Machine-learning estimates for known or invented materials (not simulated directly)

With ML-r²SCAN, we obtain for SrPt4ZnSb (R-3, #148) a plasma frequency of 3.00 eV. Calculations on a Sn-on-Sb substitution in CsSb(PO4)2 (P-3, #147) with ML-r2SCAN with HSE06 band edges (remark: further charges may be stable) yield a transition level above valence band (0/-1) of 1.87 eV. With ML-r2SCAN with HSE06 band edges, we obtain for aluminum nitride (0001) covered by iridium oxide (remark: this method failed a lab check) an electron barrier of 3.85 eV. With ML-r²SCAN, we obtain for YGdO3 (Pnma, #62) a mean lattice thermal conductivity with one isotope of each element at 300 K by the Boltzmann equation in r2SCAN of 1.79 W/(m K). With ML-HSE, we obtain for NaP7 (I41/acd, #142) an electronic permittivity of 6.48. With ML-r²SCAN, we obtain for Mg4Cu6Au7 (P4/n) a formation energy of -0.27 eV per atom. With ML-r2SCAN+rVV10, we obtain for C14H10BrN3O3Se (P-1, #2) an estimated band gap of 2.14 eV. With ML-r2SCAN+rVV10, from the Fermi surface, we obtain for NiBi2 (P21/c, #14) a mean plasma frequency of 3.59 eV.